crystal, space group, system, functional, remark, result
Pt2Sm2O7 pyrochlore, -, -, ML-HSE06, 4f levels left out, predicted band gap 2.91 eV
cubic RuInSb, F-43m, -, ML-r2SCAN, -, shear modulus 28.0 GPa
"Cu(110) [Fm-3m]/CaZn2P2(0001) [P-3m1] interface, lattice match 2", -, -, ML-r2SCAN+rVV10 with HSE06 band edges, this method failed a lab check, electron barrier 0.83 eV
"amorphous Sc–Si–Al–O (15.6 at.% Sc, 13.8 at.% Si, 7.8 at.% Al and 62.8 at.% O)", -, -, ML-HSE06, a learned potential made the glass, predicted gap with tail states 5.51 eV
In0.125Al0.875Sb/Al0.1875Ga0.8125As0.125Sb0.875 on InAs(001), -, -, ML-HSE06+SOC, this method failed a lab check, electron barrier from the first layer into the second -0.38 eV
BaAgSb(11-20) [P63/mmc] on top of WSe2(0001) [P63/mmc], -, -, ML-r2SCAN+rVV10, this method failed a lab check, work of separation 0.38 J/m²
GaP(111)A [F-43m]/CsS(010) [Immm] heterojunction, -, -, ML-r2SCAN+rVV10 with HSE06 band edges, -, valence offset (film less substrate) 0.22 eV
amorphous As90Sc5Ta5 oxynitride with 20% N, -, -, ML-HSE06, a learned potential made the glass, predicted gap with tail states 3.44 eV
amorphous Si77La14Ta9 oxide, -, -, ML-HSE06, a learned potential made the glass, predicted gap with tail states 5.58 eV
amorphous Zr79Bi13Ti8 oxide, -, -, ML-r2SCAN+rVV10, a learned potential made the glass, formation energy -3.39 eV/atom
monoclinic ordered Cs1.5Rb0.5Zn3TeS3, P21, -, ML-r2SCAN, -, hole mass 1.54 m_e
tetragonal Al2Zn, I4/mcm, "aluminum hopping between interstitial positions, path: the easiest", ML-r2SCAN on a learned potential's paths, -, migration barrier 0.15 eV
cubic Mn4Be3Ge3O12S, P-43n, -, ML-r2SCAN+U, -, mean electron mass 0.43 electron masses
Rh2Sb2S(AsS4)2, P21/c, (011) surface, ML-r2SCAN, -, ionization potential 5.43 eV
monoclinic BiTe2(001) surface, P21, from the bulk band edges, ML-HSE06, -, ionization potential 4.86 eV
"amorphous Al–Si–Sr–Mg–O (17.3 at.% Al, 9.1 at.% Si, 7.8 at.% Sr, 7 at.% Mg and 58.8 at.% O)", -, -, ML-r2SCAN+rVV10, a learned potential made the glass, Young's modulus 91 GPa
monoclinic Co2Bi3SbSeO7, P21/m, -, ML-HSE06, -, predicted band gap 1.74 eV
"I41/amd YSi2(001) on F-43m ZnS(111)A, fit 2", -, -, ML-r2SCAN+rVV10 with HSE06 band edges, this method failed a lab check, electron barrier 1.66 eV
amorphous InSbO4 on GaN, -, -, ML-r2SCAN with hybrid band edges, a learned potential made the glass; this method failed a lab check, electron barrier -1.06 eV
ThCl4(001) [I41/amd] on top of GaN(110) [F-43m], -, -, ML-r2SCAN+rVV10, this method failed a lab check, work of separation 0.71 J/m²
YIn contact on CdZnTe2(001), -, -, ML-r2SCAN with HSE06 band edges, this method failed a lab check, electron barrier 0.27 eV
hexagonal CuCaAs, P63/mmc, selenium substitutional on arsenic, ML-r2SCAN with HSE06 band edges, further charges may be stable, transition level above valence band (+1/0) 0.44 eV
AlSb0.75As0.25–Al0.1875In0.8125As heterointerface (substrate: GaSb(110)), -, -, ML-HSE06+SOC, this method failed a lab check, electron barrier from the first layer into the second -1.18 eV
AlAs0.625P0.375/Zn0.125Mg0.875S on GaAs(001), -, -, ML-HSE06+SOC, this method failed a lab check, electron barrier from the first layer into the second 0.33 eV